Task: estimate the ML-r²SCAN result for a (101)-oriented BeTi2B2O8 surface [I4_1/acd].
Answer: ionization energy 7.41 eV

Task: estimate the ML-r²SCAN+rVV10 result for a TaAs2(10-1)/FeSi(100) stack (remark: this method failed a lab check).
Answer: work of separation 2.21 J/m²

Q: What does ML-DD-RSH-CAM give for a carbon substitutional on nitrogen (C_N) in c-BN (remark: further charges may be stable)?
A: The transition level above valence band (+1/0) is 0.64 eV.

Q: What does ML-r²SCAN+rVV10 give for a Ta(100)/CaAgAs(10-10) stack (remark: this method failed a lab check)?
A: The work of separation is 2.82 J/m².

Task: estimate the ML-DD-RSH-CAM result for the nitrogen vacancy (V_N) in La4Ga2AsN5 [C2/c] (remark: further charges may be stable).
Answer: transition level above valence band (+1/0) 1.56 eV

Task: estimate the ML-r²SCAN result for a (203)-oriented ScTi5C6 surface [C2/m].
Answer: work function 4.58 eV

Task: estimate the ML-r²SCAN with HSE06's shift result for melt-quenched amorphous Si0.62Al0.38O0.557N0.835 (remark: a learned potential made the glass; this method failed a lab check).
Answer: predicted Tauc gap 4.95 eV

Task: estimate the ML-HSE result for C11H11FN2O [P2_1].
Answer: predicted band gap 4.37 eV

Task: estimate the ML-r²SCAN result for Y3Sn4Si [R-3m].
Answer: shear modulus 27.0 GPa

Task: estimate the ML-r²SCAN+rVV10 result for Na3BiCl6 [Aem2].
Answer: bulk modulus 22.2 GPa

Task: estimate the ML-r²SCAN with HSE06 band edges result for an aluminum substitutional on silicon (Al_Si) in SiP2O7 [P6_3/m] (remark: further charges may be stable).
Answer: transition level above valence band (0/-1) 1.97 eV

Q: What does ML-r²SCAN give for BeAs2 [P2_1/c]?
A: The formation energy is -0.25 eV per atom.

Task: estimate the ML-r²SCAN+rVV10 result for KLa3CCl6 [C2/m].
Answer: electron effective mass 2.14 electron masses

Task: estimate the ML-r²SCAN+rVV10 result for Cs2MgGeSe4 [C2/c] (temperature: 300).
Answer: mean lattice thermal conductivity with one isotope of each element at 300 K by the Boltzmann equation in r2SCAN 0.36 W/(m K)

Q: What does ML-r²SCAN with HSE06 band edges give for Ca5Si3 on 6H-SiC(0001) (remark: this method failed a lab check)?
A: The electron barrier is 0.88 eV.

Q: What does ML-r²SCAN+U give for Ba3Mo2O9 [P21]?
A: The predicted band gap is 3.14 eV.

Task: estimate the ML-r²SCAN+rVV10 result for Na4RhSbBr12 [P4/mmm].
Answer: predicted band gap 0.13 eV

Task: estimate the ML-r²SCAN result for Cr4FeNiHg3Te7S13 [P-1] (for T = 300 K).
Answer: isotopically pure lattice thermal conductivity 1.08 W/(m K)

Task: estimate the ML-HSE06 on a learned potential's paths result for migration of the gallium vacancy in Ga24OsB7N32 [P1] (ion charge: 2, path: the easiest).
Answer: migration barrier 1.99 eV

Q: What does ML-r²SCAN with HSE06 band edges give for a chlorine substitutional on selenium (Cl_Se) in TlRh2Se3 [P-3m1] (remark: further charges may be stable)?
A: The transition level above valence band (+1/0) is 0.53 eV.

Task: estimate the ML-r²SCAN result for Ca in the Al matrix (T = 450 K).
Answer: free energy of segregation to grain boundaries -1.12 eV

Task: estimate the ML-r²SCAN+rVV10 result for a (11-1)-oriented M-TbTaO4 surface (remark: 4f levels left out).
Answer: ionization energy 6.03 eV

Q: What does ML-r²SCAN give for AgZn [Pm-3m]?
A: The plasma frequency is 9.69 eV.

Task: estimate the ML-HSE result for Sc2AgGe2 [C2/m].
Answer: predicted band gap 0.00 eV

Task: estimate the ML-r²SCAN+rVV10 result for the 1L-SnS2/WSi2(110) interface.
Answer: unrelaxed work of separation 3.17 J/m²

Task: estimate the ML-r²SCAN result for a (110)-oriented Pd2Cu5Ag surface [I4/mmm].
Answer: work function 4.54 eV

Q: What does ML-r²SCAN give for Ag3P [I-4]?
A: The mean linear thermal expansion at 300 K is 20.2 ppm/K.

Q: What does ML-HSE06+SOC give for In0.125Ga0.875As/In0.75Al0.25As on In0.25Al0.75As(001) (remark: this method failed a lab check)?
A: The electron barrier from the first layer into the second is -0.01 eV.

Q: What does ML-HSE give for amorphous Sb89La11 oxide (remark: a learned potential made the glass)?
A: The predicted gap with tail states is 3.56 eV.

Task: estimate the ML-r²SCAN, quasi-harmonic to first order result for La3Y2Nb5Al5Ni5 [Cm].
Answer: mean linear thermal expansion at 300 K by r2SCAN 8.8 10⁻⁶/K

Q: What does ML-r²SCAN+rVV10 give for Se3Hg2P4 [C2/m]?
A: The formation energy is -0.05 eV per atom.

Task: estimate the ML-r²SCAN result for a V3Zn gate electrode on a-Al2O3 (remark: a learned potential made the glass; this method failed a lab check).
Answer: effective work function 3.91 eV